Learned estimates of DFT results for real and hypothetical materials:

We ran ML-r2SCAN on CrCo4Al5 intermetallic [P4/mmm, #123] and found that its d(log moment)/d(log volume) is 2.2. We ran ML-r2SCAN on Hf4AlIn3Co4 intermetallic [Cmcm, #63] and found that its d(log moment)/d(log volume) is 3.1.